Si0.1875Ge0.8125/Si0.90625Ge0.09375 on Si0.25Ge0.75(001) by ML-HSE06 + SOC (remark: this method failed a lab check) → valence band lineup (Si0.1875Ge0.8125 measured from Si0.90625Ge0.09375) 0.41 eV
In0.5Al0.0625Ga0.4375As/In0.5625Ga0.4375P0.375Sb0.625 on GaP(001) by ML-HSE06 + SOC (remark: this method failed a lab check) → valence band lineup (In0.5Al0.0625Ga0.4375As measured from In0.5625Ga0.4375P0.375Sb0.625) -0.76 eV